Surrogate-model predictions

estimated r²SCAN+rVV10 predicts that the cubic LaS(100)/MAX-phase Ti2GaN(0001) interface has an ideal work of separation of 2.07 J/m2.

estimated r²SCAN+rVV10 predicts that the hexagonal LaZn5(0001)/tetragonal TiAl3(101) interface has an ideal work of separation of 3 J/m2.

estimated r²SCAN+rVV10 predicts that P4/nmm Ta2Se(001) on Pm-3m SrHg(110) has an ideal work of separation of 0.99 J/m2.

estimated r²SCAN+rVV10 gives the D88 Ti5Si3(0001)/hexagonal Ti3Se4(10-10) interface an ideal work of separation of 2.07 J/m2.